compound, space group, system, functional, remark, result
Sc6Sb2TeCl6 (01-13), "P-3m1, #164", -, ML-DFT (r2SCAN), -, WF 3.7 eV
BaFe2GaSe6, P1, -, ML-r2SCAN+rVV10, -, predicted E_gap 0.5 eV
InPtMg2, "P4/mmm, #123", -, ML-DFT (r2SCAN), -, predicted E_gap 0.0 eV
Al2SbN, Pbca, "Al migration by the vacancy mechanism, charge: 3, path: the easiest", ML-HSE06 on a learned potential's paths, -, diffusion energy barrier 1.1 eV
Cu10Ge3 (11-20), "P6_3, #173", -, ML-DFT (r2SCAN), -, Ead of O using r²SCAN 0.5 eV
ScSb2F9 (01-11), "P-3m1, #164", from the bulk band edges, ML-DFT (r2SCAN), -, ionization energy 7.7 eV
3C-SiC (100)–ScCo interface, -, -, ML-r2SCAN with HSE06 band edges, this method failed a lab check, Schottky barrier height for electrons 0.2 eV
amorphous SiO2/HfO2 with an oxide layer of 50% Ga and 50% Y, -, -, ML-DFT (r2SCAN), a learned potential made the glass; this method failed a lab check; the HfO2 is largely crystalline, ΔVth -0.17 V